## cubic TiN(100) on a rhombohedral B<sub>6</sub>As(01-12) substrate
ML-r²SCAN+rVV10 with HSE06 band edges results
remark: this method failed a lab check
n-type SBH: 1.59 eV

## P4/mmm FePt(001) on Fm-3m CaS(100)
ML-r²SCAN+rVV10 with HSE06 band edges results
remark: this method failed a lab check
n-type SBH: 0.84 eV

## tetragonal NbTe<sub>4</sub>(100) on a rhombohedral LaAlO<sub>3</sub>(11-20) substrate
ML-r²SCAN+rVV10 with HSE06 band edges results
remark: this method failed a lab check
n-type SBH: 2.66 eV

## cubic YPd<sub>3</sub>(111) on a monoclinic NdS<sub>2</sub>(100) substrate
ML-r²SCAN+rVV10 with HSE06 band edges results
remark: this method failed a lab check; 4f levels left out
n-type SBH: -0.33 eV